ML estimates for materials that may not exist (not first-principles results).

Formula, Space group, Theory, Remark, Result
MnNi27Zn26, P42/n, ML-r2SCAN, -, heat of formation -0.2 eV atom⁻¹
β-Al0.5In0.5GaO3/β-(In0.125Ga0.875)2O3 heterojunction on β-AlIn0.25Ga0.75O3(001), -, an ML model of a dielectric-dependent hybrid+SOC, this method failed a lab check, conduction band offset of β-In0.25Ga1.75O3 with respect to β-Al0.5In0.5GaO3 -0.1 eV
CaAcPbBr2F5, C2/m, ML-HSE06, -, estimated band gap 5.1 eV
(0001)-oriented CoTe surface, P-3m1, ML-r2SCAN, -, workfunction 4.5 eV
InTaO4 (010) (wolframite type)–Ni (001) interface, -, ML-r2SCAN+rVV10, this method failed a lab check, ideal work of separation (W_sep) 1.8 J/m2
Ga2O3 (0001) (corundum structure)–Mg (0001) interface, -, ML-r2SCAN+rVV10 with HSE06 band edges, -, n-type Schottky barrier height 0.2 eV
(10-12)-oriented Ba2Y3Ge4Mo6N3 surface, P63/mmc, ML-r2SCAN, -, workfunction 3.1 eV
(101)-oriented La2Sc3NbRh12 surface, Pmmn, ML-r2SCAN, -, E_surf 1.8 J/m2